A fitted model's guesses

1. SbS2 in bilayer form: ML-r2SCAN+rVV10 (remark: this method failed a lab check) ideal work of separation 0.318 J m⁻²
2. YNbF6 [R-3m], (11-20) surface, from the bulk band edges: ML-hybrid DFT (HSE06) valence band maximum below the vacuum level 5.29 eV
3. trigonal V6C5(0001) grown on hexagonal Ru(0001): ML-r2SCAN+rVV10 (remark: this method failed a lab check) work of separation W_sep 5.90 J m⁻²
4. Cd2NbO7Sb [Imma]: ML-DFT-PBEsol enthalpy of formation -1.80 eV/atom
5. ScLiSn [P63mc], Li and Sc on each other's sites, charge: 0: ML-DFT (r2SCAN) defect formation energy E_form of a closely spaced antisite pair 1.17 eV
6. amorphous Hf38Y38Cu24 oxide: ML-DFT (r2SCAN) (remark: a learned potential made the glass) static relative permittivity 19.0
7. CoCs3N6O12 [Fm-3]: ML-r2SCAN+U hole effective mass mp* 6.5 m₀
8. amorphous La40As21Te11Ag28: ML-r2SCAN+rVV10 (remark: a learned potential made the glass) energy of formation from the elements -0.87 eV/atom
9. bilayer SrCl2O4: ML-r2SCAN+rVV10 (remark: this method failed a lab check) ideal work of separation 0.317 J m⁻²
10. interface of InGaAs (In content 43.75%) with AlAsSb (Sb content 68.75%) on GaSb(001): ML-HSE06 + SOC (remark: this method failed a lab check) conduction band offset of AlAs0.3125Sb0.6875 with respect to In0.4375Ga0.5625As 1.09 eV
11. hexagonal LaGa2(10-11)/cubic BP(110) contact, fit 2: ML-r2SCAN+rVV10 with HSE06 band edges (remark: this method failed a lab check) Schottky barrier to the conduction band 1.27 eV
12. NbO6PaSn [P-31c]: ML-DFT (r2SCAN) effective mass of electrons 5.0 m₀
13. SrS2 [C2/c]: ML-r2SCAN+rVV10 hole effective mass mp* 1.31 m₀
14. BaKP(110) slab [F-43m], from the bulk band edges: ML-hybrid DFT (HSE06) valence band maximum below the vacuum level 3.04 eV
15. Cr2Mo2Te5 [P63/mmc], neutral V_Cr, Cr-rich chemical potentials: ML-DFT (r2SCAN) E_f 0.33 eV
16. non-crystalline Mg0.94Ti0.06O0.71N0.24: ML-DFT (r2SCAN) (remark: a learned potential made the glass) predicted band gap Eg including band-tail states 2.29 eV